Properties predicted by machine learning

Compound	Symmetry	System	Functional	Remark	Result
Sr<sub>8</sub>Ge<sub>7</sub>MoO<sub>24</sub> (11-1)	P-1, No. 2	-	ML-r2SCAN	-	surface formation energy 1.18 J/m2
Ca<sub>3</sub>LaY<sub>4</sub>Zn<sub>4</sub>In<sub>4</sub>	R-3m, No. 166	-	ML-r2SCAN	-	unscreened plasma frequency 2.59 eV
Zr<sub>2</sub>TiCoIr<sub>2</sub>Pd<sub>6</sub>	Cmcm, No. 63	-	ML-r2SCAN	-	unscreened plasma frequency 3.13 eV
V<sub>2</sub>TeO<sub>6</sub>	P4<sub>2</sub>/mnm, No. 136	V–Te antisite pair, charge: 0	ML-r2SCAN+U	-	site-exchange energy for two neighboring atoms 1.12 eV
MnCo4Si3	Amm2	-	ML-HSE06	-	estimated electronic band gap 0.00 eV
Bi<sub>2</sub>GeO<sub>5</sub>(100) covered by AgCl(100)	-	-	ML-r2SCAN+rVV10 with HSE06 band edges	-	band offset VBM(film) − VBM(substrate) 1.50 eV
Cu<sub>6</sub>AgP<sub>12</sub>	I23, No. 197	-	ML-r2SCAN	-	unscreened plasma frequency 2.29 eV
Al alloyed with V (T = 600 K)	-	-	ML-r2SCAN	-	grain-boundary segregation free energy ΔG<sub>seg</sub> -0.22 eV
Pr<sub>2</sub>Ru<sub>2</sub>O<sub>7</sub> (100)	Fd-3m, No. 227	-	ML-r2SCAN+rVV10	4f levels left out	ionization energy 3.08 eV
Ca2IrInO6	R-3	-	ML-r2SCAN	without LO-TO splitting	highest-frequency Γ mode without LO–TO splitting 725 cm^-1
amorphous SiO2/HfO2 with an oxide layer of 75% Ca and 25% Mo	-	-	ML-r2SCAN	a learned potential made the glass; this method failed a lab check; the HfO2 is largely crystalline	threshold voltage shift -0.673 V
BaBeGeF3	R-3m	-	ML-r2SCAN	-	formation energy -2.94 eV/atom